Output of a DFT surrogate (not simulated directly):

Y3SbS6 (#36) by ML-HSE06 hybrid DFT -> estimated band gap 1.7 eV
BeAl15Hf7AsO40 (#1) by ML-HSE06 hybrid DFT -> estimated band gap 5.7 eV
CoMo2AsO4 (#164) by ML-HSE06 hybrid DFT -> estimated band gap 0.2 eV
LuMoN3 (C2/c) by ML-HSE06 hybrid DFT -> estimated band gap 2.8 eV
In4Si14H16CS2O7 (#5) by ML-HSE06 hybrid DFT -> estimated band gap 2.7 eV
Cs2PbHfSe4 (#15) by ML-G0W0 with spin-orbit coupling -> estimated band gap 3.1 eV
La11Au5O24 (#5) by ML-HSE06 hybrid DFT -> estimated band gap 3.3 eV
Zr2TaCu3Se4S2 (#2) by ML-HSE06 hybrid DFT -> estimated band gap 0.1 eV
Rb2NiF6 (#225) by ML-HSE06 hybrid DFT -> estimated band gap 4.6 eV
Tl4VFeCl12 (#2) by ML-HSE06 hybrid DFT -> estimated band gap 1.4 eV
Rb8Hf8S31 (#1) by ML-DD-RSH-CAM -> estimated band gap 3.3 eV
BaTeO3 (P21/m) by ML-HSE06 hybrid DFT -> estimated band gap 3.8 eV
Sr4Sc2TiO9 (P321) by ML-HSE06 hybrid DFT -> estimated band gap 4.9 eV
Be2CON2 (Cmc21) by ML-HSE06 hybrid DFT -> estimated band gap 5.0 eV
Ge5Te4Se (C2/m) by ML-HSE06 hybrid DFT -> estimated band gap 0.3 eV
Cd3SbI3 (#36) by ML-HSE06 hybrid DFT -> estimated band gap 1.9 eV